ML-r2SCAN with HSE06 band edges gives a vacant Cu site (VCu) in Cu2SrSe2 (No. 62) (remark: further charges may be stable) a transition level above valence band (0/-1) of 0.01 eV.
ML-r2SCAN+rVV10 predicts that ZnO-doped SiO2 glass (9 mol% ZnO) (remark: a learned potential made the glass) has a density of 2.37 g/cm³.
ML-r²SCAN gives AlMn2NbC2 (No. 194) a shear modulus of 117 GPa.
ML-r2SCAN, without spin-orbit coupling, over all directions gives AlBeCaPN4 (No. 144) a mean electron mass of 0.88 m_e.
ML-r2SCAN with hybrid band edges predicts that a-BLaO3 on a SiGe3 substrate (remark: a learned potential made the glass; this method failed a lab check) has an electron barrier of 3.14 eV.
ML-r2SCAN with HSE06 band edges gives an Au dopant on a Mg site (AuMg) in melilite-type MgBa2Ge2O7 (remark: further charges may be stable) a transition level above valence band (+1/0) of 2.02 eV.
ML-r2SCAN+rVV10 with HSE06 band edges predicts that a rhombohedral molybdenum disulfide (0001)/cubic boron arsenide (110) heterostructure, fit 2 has a valence offset (film less substrate) of -0.22 eV.
ML-r2SCAN+U+rVV10 gives Y3Re2SnO9 (P-3c1) a mean hole mass of 4.3 mₑ.